Estimates for ideal, clean interfaces

Q: What does estimated r²SCAN+rVV10 give for P6_3/m Nb3S4 (10-10)/Pnma CuSbS2 (001) (remark: this method failed a lab check: work of separation)?
A: The interfacial work of separation is 1.23 J m⁻².

Task: estimate the estimated r²SCAN+rVV10 result for F-43m CdTe (100)/Pm-3m BaSnO3 (100).
Answer: interfacial work of separation 0.88 J m⁻²

Task: estimate the estimated r²SCAN+rVV10 result for P2_1/c Bi2O3 (010)/I-42d CuGaS2 (101).
Answer: interfacial work of separation 0.4 J m⁻²

Q: What does estimated r²SCAN+rVV10 give for P-3m1 Ta2C(01-11) on Fm-3m Ag(110)?
A: The interfacial work of separation is 2.28 J m⁻².

Task: estimate the estimated r²SCAN+rVV10 result for P-6m2 LiPd (10-11)/Immm K2PtS2 (011) (remark: this method failed a lab check: work of separation).
Answer: interfacial work of separation 0.75 J m⁻²

Q: What does estimated r²SCAN+rVV10 give for P6_3/mmc Ru2B3 (10-10)/I-42d CdSnP2 (101) (remark: this method failed a lab check: work of separation)?
A: The interfacial work of separation is 2.05 J m⁻².

Q: What does estimated r²SCAN+rVV10 give for Pnma SrHfO3 (010)/Pbam Ca2SnO4 (111)?
A: The interfacial work of separation is 1.5 J m⁻².

Q: What does estimated r²SCAN+rVV10 give for Cmcm CaTi2O4 (001)/Pm-3m FeNi3 (100)?
A: The interfacial work of separation is 2.64 J m⁻².

Q: What does estimated r²SCAN+rVV10 give for Pm-3m PrCd (110)/P6_3/mcm Hf5Al3N (10-10)?
A: The interfacial work of separation is 2.41 J m⁻².

Task: estimate the estimated r²SCAN+rVV10 result for Pmc21 AlGaN2(100) [wurtzite (11-20)] on R-3c LaAlO3(10-14).
Answer: interfacial work of separation 2.16 J m⁻²

Task: estimate the estimated r²SCAN+rVV10 result for CoAl (110) bonded to corundum-structured In2O3 (0001) (remark: this method failed a lab check: a work of adhesion's change between two substrates).
Answer: interfacial work of separation 1.76 J m⁻²

Task: estimate the estimated r²SCAN+rVV10 result for R-3m PtCoO2(01-12) on P4/nmm PrOBr(001) (remark: this method failed a lab check: work of separation).
Answer: interfacial work of separation 0.43 J m⁻²

Task: estimate the estimated r²SCAN+rVV10 result for P6_3/mmc Tm (10-11)/Pnma BaCO3 (001) (remark: this method failed a lab check: work of separation).
Answer: interfacial work of separation 1.32 J m⁻²

Task: estimate the estimated r²SCAN+rVV10 result for Fm-3m Co(111) on Pm-3m LaPd3(110).
Answer: interfacial work of separation 3.08 J m⁻²

Q: What does estimated r²SCAN+rVV10 give for P6_3/mmc Hf (10-11)/I-42d AgInSe2 (101) (remark: this method failed a lab check: work of separation)?
A: The interfacial work of separation is 2.56 J m⁻².

Q: What does estimated r²SCAN+rVV10 give for P4/nmm WO3 (001)/R-3m NaN3 (01-12)?
A: The interfacial work of separation is 0.46 J m⁻².

Q: What does estimated r²SCAN+rVV10 give for P6_3mc BeO (0001)A/Fdd2 PdF4 (010)?
A: The interfacial work of separation is 2.77 J m⁻².

Task: estimate the estimated r²SCAN+rVV10 result for Pnma LaScO3 (001)/Pm-3m KMgH3 (110).
Answer: interfacial work of separation 1.93 J m⁻²

Task: estimate the estimated r²SCAN+rVV10 result for P2_1/c MoO2 (10-1)/R-3m HgIn (01-12).
Answer: interfacial work of separation 0.9 J m⁻²

Q: What does estimated r²SCAN+rVV10 give for Im-3m V (110)/P-6m2 ZrTe (11-20)?
A: The interfacial work of separation is 2.79 J m⁻².

Task: estimate the estimated r²SCAN+rVV10 result for Fd-3m ZrMo2 (100)/R-3m CaCN2 (01-12) (remark: this method failed a lab check: work of separation).
Answer: interfacial work of separation 1.43 J m⁻²

Q: What does estimated r²SCAN+rVV10 give for P4/mmm CoPt(001) on Cmcm YSi(001)?
A: The interfacial work of separation is 3.51 J m⁻².

Task: estimate the estimated r²SCAN+rVV10 result for Fm-3m Cs2TeCl6 (100)/P3_121 GeO2 (01-11).
Answer: interfacial work of separation 0.4 J m⁻²

Task: estimate the estimated r²SCAN+rVV10 result for I4/mcm W5Si3(110) on I-42d CdSnAs2(110) (remark: this method failed a lab check: work of separation).
Answer: interfacial work of separation 2.32 J m⁻²